Estimates from a network trained on simulations for possibly hypothetical materials:

| compound | functional | remark | interface separation energy [J/m²] |
|---|---|---|---|
| Fm-3m LiCl(100) on Fd-3m Ge(100) | ML-r2SCAN+rVV10 | this method failed a lab check | 0.3 |
| Fm-3m SrCl2(110) on Ia-3 Pr2O3(110) | ML-r2SCAN+rVV10 | this method failed a lab check | 1.2 |
| AlN (0001)A/tetragonal BaTiO3 (110) stack | ML-r2SCAN+rVV10 | this method failed a lab check | 2.7 |
| SrMnO3 (100)/Sb2Se3 (100) stack | ML-r2SCAN+rVV10 | this method failed a lab check | 0.7 |
| ZrMo2 (111)/CuNbO3 (021) stack | ML-r2SCAN+rVV10 | this method failed a lab check | 3.7 |
| Au (111)/AlN (11-20) stack, coincidence cell 2 | ML-r2SCAN+rVV10 | this method failed a lab check | 1.4 |
| SrSnO3 (010)/AlGa3N4 (010) [wurtzite (11-20)] stack | ML-r2SCAN+rVV10 | this method failed a lab check | 2.9 |
| La2Hf2O7 (110)/InSe (0001) [P63/mmc] stack | ML-r2SCAN+rVV10 | this method failed a lab check | 0.3 |
| NbAs (001)/BiOF (001) stack | ML-r2SCAN+rVV10 | this method failed a lab check | 2.0 |
| P63/mmc GaS(0001) on Pm-3m Na3OCl(110), fit 2 | ML-r2SCAN+rVV10 | this method failed a lab check | 0.2 |
| LuVO4 (100)/KNdS2 (10-14) stack | ML-r2SCAN+rVV10 | this method failed a lab check | 0.7 |
| Ti3SiC2 (0001)/YNi2 (111) stack | ML-r2SCAN+rVV10 | this method failed a lab check | 4.0 |
| Ni3N (0001)/ZrSi2 (021) stack | ML-r2SCAN+rVV10 | this method failed a lab check | 4.1 |
| Pt (100)/ZrPtGe (001) stack, coincidence cell 3 | ML-r2SCAN+rVV10 | this method failed a lab check | 4.7 |
| Fd-3m HfMo2(111) on I41/a SrAu2O4(110) | ML-r2SCAN+rVV10 | this method failed a lab check | 6.1 |
| Cu6Sn5 (110)/MoSe2 (0001) stack | ML-r2SCAN+rVV10 | this method failed a lab check | 0.6 |
| B6P (10-11)/InSe (0001) [P-6m2] stack | ML-r2SCAN+rVV10 | this method failed a lab check | 0.8 |
| Ra (110)/AlGa3N4 (010) [wurtzite (11-20)] stack | ML-r2SCAN+rVV10 | this method failed a lab check | 1.3 |
| Y5Ge3 (0001)/KI (100) stack, coincidence cell 3 | ML-r2SCAN+rVV10 | this method failed a lab check | 0.6 |
| LaNi2 (111)/PtS2 (0001) stack | ML-r2SCAN+rVV10 | this method failed a lab check | 2.2 |
| P-6m2 TaN(11-20) on P63/mmc K3As(10-10) | ML-r2SCAN+rVV10 | this method failed a lab check | 1.2 |
| As (0001)/AlInP2 (100) [zincblende (110)] stack | ML-r2SCAN+rVV10 | this method failed a lab check | 0.4 |
| SrHCl (001)/monoclinic Al2O3 (100) stack | ML-r2SCAN+rVV10 | this method failed a lab check | 0.3 |
| F-43m AlSb(110) on P63/mmc Mg(0001) | ML-r2SCAN+rVV10 | this method failed a lab check | 1.0 |